Machine-learning estimates, not calculations

formula & functional & remark & result \\
\hline
Lu(10-10) [P6$_{3}$/mmc] on a W(110) [Im-3m] substrate & ML-r²SCAN+rVV10 & - & separation work 3.9 J m-2 \\
RuAl(110)/NaF(001) interface & ML-r²SCAN+rVV10 & this method failed a lab check: a work of adhesion's change between two substrates & ideal work of separation (W$_{sep}$) 0.4 J m-2 \\
ScRh$_{3}$(100) [Pm-3m] on a ZnSe(100) [F-43m] substrate & ML-r²SCAN+rVV10 & this method failed a lab check: work of separation & separation work 2.6 J m-2 \\
Sb$_{2}$Te$_{3}$(0001) [R-3m] on a Sn$_{2}$S$_{3}$(001) [Pnma] substrate & ML-r²SCAN+rVV10 & - & separation work 0.2 J m-2 \\
I4/mcm Ta2Ni(110) on Pm-3m SrMg(110) & ML-r²SCAN+rVV10 & - & separation work 2.5 J m-2 \\
Y$_{3}$Ge$_{5}$(001) [Fdd2] on an Ag(100) [Fm-3m] substrate & ML-r²SCAN+rVV10 & - & separation work 2.1 J m-2 \\
PdCoO$_{2}$(01-15) [R-3m] on a KYS$_{2}$(0001) [R-3m] substrate & ML-r²SCAN+rVV10 & this method failed a lab check: work of separation & separation work 0.8 J m-2 \\
AlGaN$_{2}$(100) [Pmc2$_{1}$] [wurtzite (11-20)] on a ScPdSb(110) [F-43m] substrate & ML-r²SCAN+rVV10 & - & separation work 1.8 J m-2 \\
Ta$_{2}$B(001) [I4/mcm] on a VNi$_{3}$(001) [I4/mmm] substrate & ML-r²SCAN+rVV10 & - & separation work 6.1 J m-2 \\
CoB(210) [Pnma] on an InSb(110) [F-43m] substrate & ML-r²SCAN+rVV10 & this method failed a lab check: work of separation & separation work 1.5 J m-2 \\
AcH$_{2}$(110) [Fm-3m] on a GaF$_{3}$(10-14) [R-3c] substrate & ML-r²SCAN+rVV10 & this method failed a lab check: work of separation & separation work 1.9 J m-2 \\
ZnTe(100) [F-43m] on a KPrS$_{2}$(10-14) [R-3m] substrate & ML-r²SCAN+rVV10 & - & separation work 0.6 J m-2 \\
Im-3m Ta(110) on P63/mmc Ti2GaC(0001) & ML-r²SCAN+rVV10 & - & separation work 4.8 J m-2 \\
YNi$_{2}$(100) [Fd-3m] on a Pt$_{2}$Si$_{3}$(0001) [P6$_{3}$/mmc] substrate & ML-r²SCAN+rVV10 & - & separation work 3.6 J m-2 \\
Zr$_{5}$Te$_{4}$(100) [I4/m] on a Bi$_{2}$Sn$_{2}$O$_{7}$(110) [Fd-3m] substrate & ML-r²SCAN+rVV10 & this method failed a lab check: work of separation & separation work 1.8 J m-2 \\
CoSi$_{2}$(111) [Fm-3m] on a Ga$_{3}$PO$_{7}$(11-20) [R3m] substrate & ML-r²SCAN+rVV10 & this method failed a lab check: work of separation & separation work 2.2 J m-2 \\
NdB$_{6}$(111) [Pm-3m] on a TiGe$_{2}$(001) [Fddd] substrate & ML-r²SCAN+rVV10 & - & separation work 2 J m-2 \\
InGaO$_{3}$(0001) [P6$_{3}$/mmc] on a Cs$_{2}$O(10-14) [R-3m] substrate & ML-r²SCAN+rVV10 & - & separation work 0.9 J m-2 \\